{"formula": "ruthenium(11-20)/monolayer hafnium diselenide", "xc": "ML-r2SCAN+rVV10 with HSE06 band edges", "remark": "this method failed a lab check", "Schottky barrier Φ_n [eV]": 0.40}
{"formula": "platinum(111)/monolayer molybdenum diselenide", "xc": "ML-r2SCAN+rVV10 with HSE06 band edges", "remark": "this method failed a lab check", "Schottky barrier Φ_n [eV]": 1.02}